Estimated by a model fitted to DFT

Crystal & Functional & Remark & Result \\
\hline
D03 Fe3Al(100)/chalcopyrite MgGeAs2(110) stack & surrogate r2SCAN+rVV10 & this method failed a lab check: work of separation & work of interfacial separation 2.28 J m-2 \\
CaFe2O4-type SrY2O4(001)/orthorhombic K2PtS2(001) stack & surrogate r2SCAN+rVV10 & - & work of interfacial separation 0.46 J m-2 \\
Pm-3m LaB6(111) on Immm V3B4(001) & surrogate r2SCAN+rVV10 & - & work of interfacial separation 3.01 J m-2 \\
Pnma Pd3B(010) on R-3m KHoS2(10-14) & surrogate r2SCAN+rVV10 & this method failed a lab check: work of separation & work of interfacial separation 1.24 J m-2 \\
monoclinic ZrTe3(001)/rhombohedral Ti8C5(01-12) stack & surrogate r2SCAN+rVV10 & - & work of interfacial separation 1.92 J m-2 \\
trigonal CaMg2N2(0001)/cubic Na2Se(111) stack & surrogate r2SCAN+rVV10 & - & work of interfacial separation 0.37 J m-2 \\
orthorhombic NbB(010)/cubic RuSi(110) stack & surrogate r2SCAN+rVV10 & this method failed a lab check: work of separation & work of interfacial separation 4.77 J m-2 \\
orthorhombic CaNb2O4(010)/rhombohedral CuInO2(01-12) stack & surrogate r2SCAN+rVV10 & - & work of interfacial separation 1.3 J m-2 \\
R-3m NaYS2(10-14) on Fm-3m Ba2MgWO6(110) & surrogate r2SCAN+rVV10 & - & work of interfacial separation 0.96 J m-2 \\
Ce(111)/OsO2(101) & surrogate r2SCAN+rVV10 & this method has passed no lab check, and failed one on pairs that react & work of separation (WoS) 4.9 J m-2 \\
Fm-3m Al(100) on Fm-3m AgBr(100) & surrogate r2SCAN+rVV10 & this method failed a lab check: work of separation & work of interfacial separation 1.06 J m-2 \\
C2/m Hf2Te(001) on Pm-3m SrTiO3(100) & surrogate r2SCAN+rVV10 & this method failed a lab check: work of separation & work of interfacial separation 1.5 J m-2 \\
hexagonal AlN(11-20)/orthorhombic Ca2Ga2O5(010) stack & surrogate r2SCAN+rVV10 & - & work of interfacial separation 2.53 J m-2 \\
monoclinic TaSb2(001)/C15 YRh2(100) stack & surrogate r2SCAN+rVV10 & - & work of interfacial separation 3.55 J m-2 \\
WC-type MoP(0001)/cubic Laves phase ZrW2(111) stack & surrogate r2SCAN+rVV10 & - & work of interfacial separation 6.72 J m-2 \\
fcc Cu(110)/cubic GaP(111)B stack & surrogate r2SCAN+rVV10 & this method failed a lab check: work of separation & work of interfacial separation 2.34 J m-2 \\
P63/mmc Tm(0001) on P63/mmc Ho(0001) & surrogate r2SCAN+rVV10 & - & work of interfacial separation 2.53 J m-2 \\
P63/mmc Tm(0001) on P4/mmm TiAl(110) & surrogate r2SCAN+rVV10 & - & work of interfacial separation 2.72 J m-2 \\
monoclinic Co2Al9(001)/cubic VH2(110) stack & surrogate r2SCAN+rVV10 & - & work of interfacial separation 2.64 J m-2 \\
Pm-3m TbMg(100) on Fm-3m CaSe(100) & surrogate r2SCAN+rVV10 & this method failed a lab check: work of separation & work of interfacial separation 0.96 J m-2 \\
L10 NbIr(101)/hexagonal ScTe(10-10) stack & surrogate r2SCAN+rVV10 & - & work of interfacial separation 1.71 J m-2 \\
tetragonal Zr5Te4(110)/monoclinic HgCdO2(11-1) stack & surrogate r2SCAN+rVV10 & this method failed a lab check: work of separation & work of interfacial separation 1.75 J m-2 \\
hexagonal Mo2GaC(0001)/cubic ScPt3(100) stack & surrogate r2SCAN+rVV10 & - & work of interfacial separation 5.12 J m-2 \\
cubic MgAg(111)/tetragonal TiAl(001) stack & surrogate r2SCAN+rVV10 & - & work of interfacial separation 2.87 J m-2 \\